Estimated by a model fitted to DFT

| crystal | functional | remark | interfacial work of separation [J m-2] |
|---|---|---|---|
| NdPt2(110)/Sr2PdO3(001) stack | ML-predicted r²SCAN+rVV10 | this method failed a lab check: work of separation | 1.48 |
| Zr(10-11)/MnAs(10-10) stack | ML-predicted r²SCAN+rVV10 | - | 3.17 |
| Mg(0001)/Si-terminated RuSi(111) | ML-predicted r²SCAN+rVV10 | this method has passed no lab check, and failed one on pairs that react | 2.09 |
| Mg(10-11)/LaSe(100) stack | ML-predicted r²SCAN+rVV10 | - | 0.85 |
| P-31m Ta2N(11-2-1) on P42/mnm MgF2(101) | ML-predicted r²SCAN+rVV10 | this method failed a lab check: work of separation | 1.23 |
| Pm-3m TiRu(100) on Pm-3m SrMg(110) | ML-predicted r²SCAN+rVV10 | - | 2.65 |
| P63/m Nb3Se4(10-10) on Fm-3m BaSe(100) | ML-predicted r²SCAN+rVV10 | this method failed a lab check: work of separation | 0.81 |
| Fm-3m Pd(100) on I-42d AgGaSe2(110) | ML-predicted r²SCAN+rVV10 | this method failed a lab check: work of separation | 2.2 |
| In4Sn3O12(001)/CuGaS2(110) stack | ML-predicted r²SCAN+rVV10 | - | 1.11 |
| LaMg3(110)/NiSb2(010) stack | ML-predicted r²SCAN+rVV10 | - | 1.95 |
| P-3m1 CaMg2Bi2(0001) on R-3m KLaTe2(10-11) | ML-predicted r²SCAN+rVV10 | - | 0.42 |
| Pm-3m Ti3InN(100) on I-4 Cu2ZnSnSe4(100) | ML-predicted r²SCAN+rVV10 | this method failed a lab check: work of separation | 2.6 |